Surrogate-model predictions

formula, symmetry, system, theory, result
cuprite Cu2O, -, single Si atom replacing O and Ag at a site normally held by Cu on neighbouring sites, ML-HSE06, "binding energy, neutral complex from neutral partners 0.07 eV"
α-Al2O3, -, Ag_Al-Si_O pair, ML-estimated HSE06, complex binding energy for total charge +4 5.23 eV
monoclinic HfO2, P21/c, Cu-on-Hf substitution and the Sc-on-Hf substitution side by side, ML-predicted HSE06, binding energy (positive if they attract) (Fermi level at the conduction band's bottom) -0.44 eV
h-BN, P63/mmc, first-neighbour pair formed by Ba occupying one B site and Sn on the B sublattice, ML-predicted HSE06, neutral-state association energy 2.91 eV
cubic In2O3, -, Mo on In's site next to Si on In's site, ML-estimated HSE06, binding energy in the neutral charge state -0.07 eV
zinc-blende GaSb, F-43m, La at a Ga site paired with interstitial F, ML-predicted HSE06, binding energy (positive if they attract) (La_Ga(0) + F_i(+1) → La_Ga–F_i(+1)) 0.34 eV
β-Si3N4, P63/m, As at a site normally held by Si in the first coordination shell of S substituting for N, ML-HSE06, reaction energy gain for As_Si(-3) + S_N(-1) → As_Si–S_N(-4) 1.16 eV
wurtzite ZnO, -, complex of Te in place of one O atom and a vacancy on the Zn site, estimated HSE06, binding energy (positive if they attract) (Te_O(0) + v_Zn(-2) → Te_O–v_Zn(-2)) 1.59 eV
4H-SiC, -, complex of a N_C substitution and a Cl atom at an interstitial site, ML-HSE06, binding energy at E_F = mid-gap -0.26 eV
InGaZnO4, P2/m, "Na at a site normally held by Ga immediately neighbouring the F_O substitutional defect, an ordered alloy", surrogate HSE06, fixed-charge binding energy (q = 0) 1.11 eV
molybdenite (MoS2), P63/mmc, interstitial Fe atom next to an extra Na atom between lattice sites, ML-estimated HSE06, binding energy (positive if they attract) (between neutral defects) 0.07 eV
silicon, -, extra K atom between lattice sites in the first coordination shell of a single Ga atom replacing Si, ML-predicted HSE06, binding energy with the Fermi level at the conduction band's bottom 0.6 eV